Approximate values from a learned model for real and hypothetical materials:

We ran ML-r²SCAN+U on a learned potential's paths on migration of the yttrium interstitial in Mn2Y2O7 (Fd-3m, No. 227) (ion charge: 3, path: the easiest) and found that its migration energy barrier is 3.34 eV.
When calcium diffusion via vacancies in CaLa2O4 (P21/c, No. 14) (ion charge: 2, path: the easiest) is calculated with ML-HSE06 on a learned potential's paths, the migration energy barrier is 1.29 eV.
When O migration by the vacancy mechanism in PbRh3O6 (Cmcm) (path: the easiest) is calculated with ML-r²SCAN on a learned potential's paths, the migration energy barrier is 1.66 eV.
We ran ML-HSE06 on a learned potential's paths on Mg migration by the interstitial mechanism in MgZrO3 (R3c) (charge: 2, path: the easiest) and found that its migration energy barrier is 2.10 eV.
When oxygen diffusion via vacancies in Ba2GeO4 (Pbam, No. 55) (ion charge: -2, path: the easiest) is calculated with ML-HSE06 on a learned potential's paths, the migration energy barrier is 0.33 eV.
When selenium diffusion via vacancies in In2TeSe2 (I41md, No. 109) (ion charge: -2, path: the easiest) is calculated with ML-r²SCAN+rVV10 on a learned potential's paths, the migration energy barrier is 1.01 eV.
We ran ML-HSE06 on a learned potential's paths on gallium diffusion via vacancies in Dy3FeGaS7 (P21, No. 4) (ion charge: 2, path: the easiest) and found that its migration energy barrier is 1.31 eV.
We ran ML-r²SCAN on a learned potential's paths on copper diffusion via vacancies in Ca6Cu16N (Im-3m, No. 229) (path: the easiest) and found that its migration energy barrier is 0.61 eV.
When O migration by the vacancy mechanism in C6H4Cl2O2 (P21/c) (charge: -2, path: the easiest) is calculated with ML-r²SCAN on a learned potential's paths, the migration energy barrier is 0.95 eV.
We ran ML-HSE06 on a learned potential's paths on migration of the zinc interstitial in CdZnS4 (P-4, No. 81) (ion charge: 2, path: the easiest) and found that its migration energy barrier is 0.57 eV.
We ran ML-HSE06 on a learned potential's paths on oxygen diffusion via vacancies in Y3ScO6 (Cmc21, No. 36) (ion charge: -2, path: the easiest) and found that its migration energy barrier is 0.68 eV.
We ran ML-HSE06 on a learned potential's paths on selenium diffusion via vacancies in InSiSe3 (P-31m, No. 162) (ion charge: -2, path: the easiest) and found that its migration energy barrier is 1.54 eV.